{"formula": "AuSr3S5", "sg": "Pna21", "xc": "ML-HSE06 hybrid DFT", "predicted bandgap [eV]": 0.77}
{"formula": "monoclinic ZnCd2NI3", "sg": "Pm, #6", "xc": "ML-HSE06 hybrid DFT", "predicted bandgap [eV]": 2.34}
{"formula": "monoclinic KSbOF4", "sg": "C2/c, #15", "xc": "ML-HSE06 hybrid DFT", "predicted bandgap [eV]": 5.52}
{"formula": "tetragonal HfScAgS4", "sg": "P4122, #91", "xc": "ML-HSE06 hybrid DFT", "predicted bandgap [eV]": 1.77}